Estimated by a model fitted to DFT

| crystal | case | method | remark | result |
|---|---|---|---|---|
| ferroelectric orthorhombic hafnia | B_Hf–W_Hf | surrogate HSE06 | shallow levels aren't counted | (7-/6-) charge transition level above the VBM 5.95 eV |
| bixbyite yttria | Si_Y–Sr_Y | ML-estimated HSE06 | shallow levels aren't counted | (+/2+) charge transition level above the VBM 0.4 eV |